Calculated results with some random noise added

[approximate HSE06] rutile GeO2, complex of arsenic replacing a germanium atom and a V_O vacancy: complex binding energy with E_F at the valence band's top = -0.44 eV
[approximate HSE06] α-Al2O3, Ti replacing an Al atom next to interstitial H: binding energy associated with Ti_Al(0) + H_i(+1) → Ti_Al–H_i(+1) = 0.44 eV
[approximate HSE06] bixbyite In2O3, Ti_In-O_i pair: neutral binding energy = 0.87 eV
[approximate HSE06] anatase TiO2 (I41/amd), Y_Ti-H_i complex: binding energy, neutral complex from neutral partners = 3.18 eV
[approximate HSE06] β-Ga2O3, Ga vacancy beside N at an O site (remark: N_O–v_Ga(-4) may not be converged; N_O–v_Ga can rearrange into a lower defect; v_Ga can rearrange into a lower defect): fixed-charge binding energy for N_O(-1) + v_Ga(-3) → N_O–v_Ga(-4) = -0.81 eV
[approximate HSE06] hexagonal BN, B monovacancy next to the N vacancy (remark: v_B can rearrange into a lower defect): charge-conserving binding energy for v_B(-1) + v_N(0) → v_B–v_N(-1) = 5.71 eV
[approximate HSE06] B4 ZnO, V_O vacancy beside a fluorine atom occupying an oxygen site: defect-pair binding energy for F_O(+1) + v_O(0) → F_O–v_O(+1) = -0.13 eV
[approximate HSE06] monoclinic ZrO2, Hf on Zr's site next to interstitial O: binding energy (positive if they attract) (Fermi level at the host's own trapped hole's level) = -0.11 eV
[approximate HSE06] wurtzite AlN, nitrogen vacancy beside a Ca_Al substitution: neutral-state association energy = 4.72 eV
[approximate HSE06] hafnon, HfSiO4, B at a Si site paired with Ti substituting for Hf: binding energy associated with B_Si(-1) + Ti_Hf(0) → B_Si–Ti_Hf(-1) = -0.04 eV
[approximate HSE06] monoclinic HfO2, one Mg atom in place of a host Hf atom as a nearest neighbour of In substituting for Hf (remark: the host may rearrange around In_Hf–Mg_Hf(0)): neutral binding energy = 0.93 eV
[approximate HSE06] 4H-SiC, B_Si-Mg_Si complex (remark: B_Si–Mg_Si can rearrange into a lower defect): binding energy (positive if they attract) (B_Si(-1) + Mg_Si(0) → B_Si–Mg_Si(-1)) = 0.24 eV
[approximate HSE06] hexagonal GaN, C at a site normally held by Ga as a nearest neighbour of substitutional Li on the Ga site: binding energy (positive if they attract) (C_Ga(+1) + Li_Ga(-1) → C_Ga–Li_Ga(0)) = 1.81 eV
[approximate HSE06] 2H-WS2, carbon on the sulfur site next to molybdenum replacing a tungsten atom: binding energy for E_F pinned at the valence band's top = -0.11 eV
[approximate HSE06] zinc-blende SiGe, B substituting for Ge paired with Sb at a Si site, an ordered alloy: binding energy evaluated at the valence band's top = 0.33 eV
[approximate HSE06] InGaZnO4 (P2/m), W-on-In substitution immediately neighbouring the N_O substitutional defect, an ordered alloy (remark: N_O–W_In(+5) is lower with its parts further apart; the host may rearrange around N_O–W_In(+5); N_O–W_In(+5) may not be converged; the host may rearrange around N_O(+2); W_In(+3) may not be converged): binding energy of the +5 complex = -0.41 eV
[approximate HSE06] zinc-blende GaAs, complex of the Se_As substitutional defect and the Sn_Ga substitutional defect at nearest-neighbour separation: charge-conserving binding energy for Se_As(+1) + Sn_Ga(+1) → Se_As–Sn_Ga(+2) = -0.26 eV
[approximate HSE06] diamond-cubic Ge, nearest-neighbor pair of Ga on the Ge site and a Bi_Ge substitution: complex binding energy with E_F at the valence band's top = 0.08 eV
[approximate HSE06] C (Fd-3m), B_C-O_C complex: binding energy (positive if they attract) (between neutral defects) = 4.79 eV
[approximate HSE06] cubic Sc2O3 (Ia-3), V_O vacancy next to a H_i interstitial: binding energy (attraction positive) for v_O(+2) + H_i(+1) → v_O–H_i(+3) = 0.02 eV
[approximate HSE06] tetragonal SrTiO3, lanthanum in place of one strontium atom next to a missing titanium atom (remark: sensitive to the host's soft mode; the perfect host can distort, which the reference lacks; La_Sr–v_Ti can rearrange into a lower defect; v_Ti can rearrange into a lower defect): defect-pair binding energy for La_Sr(+1) + v_Ti(-4) → La_Sr–v_Ti(-3) = 0.38 eV
[approximate HSE06] silicon, germanium atom occupying a silicon site paired with zinc substituting for silicon: binding energy (positive if they attract) (Ge_Si(0) + Zn_Si(-2) → Ge_Si–Zn_Si(-2)) = -0.05 eV
[approximate HSE06] zinc-blende GaP, vacant Ga site and Te on the P sublattice on neighbouring sites (remark: v_Ga can rearrange into a lower defect): pair binding energy at total charge -2 = 1.61 eV
[approximate HSE06] zinc-blende ZnS (F-43m), Cl on S's site next to interstitial H: binding energy in the neutral charge state = 2.64 eV